Estimated by a model fitted to DFT

formula & symmetry & case & functional & remark & result \\
\hline
MgO & Fm-3m & Hf on Mg's site next to Nb on Mg's site & ML-estimated HSE06 & - & pair binding energy at total charge +3 -0.63 eV \\
BeO & P63mc & Hf migration by the interstitial mechanism, wurtzite, charge +1 & estimated HSE06 & - & rate-limiting migration barrier 1.68 eV \\
rutile SnO2 & - & P on O's site next to Sb on Sn's site & ML-predicted HSE06 & - & binding energy of the pair in charge state 0 0.86 eV \\
c-In2O3 & - & lanthanum substituting for indium paired with a manganese atom at an interstitial site & ML-estimated HSE06 & - & energy lowering upon pairing, La_In(0) + Mn_i(+2) → La_In–Mn_i(+2) 0.17 eV \\
alpha-quartz SiO2 & P3221 & complex of a K interstitial and an O interstitial & ML-HSE06 & - & equilibrium binding energy at the conduction band's bottom 0.6 eV \\
rutile TiO2 & P42/mnm & Nb in place of one Ti atom beside Li substituting for Ti & ML-estimated HSE06 & shallow levels aren't counted & +1/0 ionization level above the VBM 0.29 eV \\
monoclinic Ga2O3 & - & complex of a Ti_Ga substitution and a Ga atom at an interstitial site & surrogate HSE06 & - & equilibrium binding energy at the conduction band's bottom 0.29 eV \\
SiC & - & +3 state of Y on interstitial sites, 3C & ML-predicted r2SCAN & - & migration energy 2.87 eV \\
Hf0.5Zr0.5O2 in hafnia's polar orthorhombic form, with Hf and Zr in alternate (001) planes & - & W_Hf-Zn_Zr pair & ML-estimated HSE06 & - & complex binding energy for total charge -3 -0.05 eV \\
BN & - & diffusing Co interstitials [+1], zinc-blende & surrogate r2SCAN & - & activation energy for migration 0.93 eV \\
CdTe & - & F_Te-V_Te pair carrying total charge +3, zinc-blende & surrogate r2SCAN & - & hopping barrier for long-range diffusion 1.2 eV \\
crystalline InGaZnO4, with Ga and Zn ordered in rows & - & Al on Ga's site next to Mg on In's site & estimated HSE06 & shallow levels aren't counted & transition level below conduction band (0/-1) 2.51 eV \\
ferroelectric orthorhombic HfO2 & - & B on Hf's site next to interstitial O & ML-predicted HSE06 & - & complex binding energy, B_Hf(-3) + O_i(-2) → B_Hf–O_i(-5) 0.08 eV \\
bulk 2H-WS2 & - & empty W lattice site immediately neighbouring the Se-on-S substitution & ML-estimated HSE06 & shallow levels aren't counted & 0/-1 level, VBM-referenced 0.26 eV \\
alpha-quartz GeO2 & - & nearest-neighbour configuration of a single Hf atom replacing Ge and Lu occupying one Ge site & estimated HSE06 & - & energy released by the reaction Hf_Ge(0) + Lu_Ge(0) → Hf_Ge–Lu_Ge(0) 0.43 eV \\
wurtzite GaN & - & first-neighbour pair formed by the V_N defect and the Cl_N substitutional defect & ML-HSE06 & shallow levels aren't counted & position of the +3/+2 level above the VBM 1.97 eV \\